Estimates for ideal, clean interfaces

P-3m1 Ti2O(01-11) on R-3m Al4C3(0001) by estimated r2SCAN+rVV10 (remark: this method failed a lab check: work of separation) → work of interfacial separation 1.76 J/m²
TlI (010) (Cmcm) grown on CaNb$_2$O$_4$ (011) (Pbcm) by estimated r2SCAN+rVV10 → work of interfacial separation 0.81 J/m²